As8H9IO2 (Cmc21) / ML-r2SCAN+rVV10 / electron mass (along c): 1.1 m_e
Cs3K3Ho2Au6S9 (C2/c) / ML-r2SCAN+rVV10 / electron mass (along c): 0.7 m_e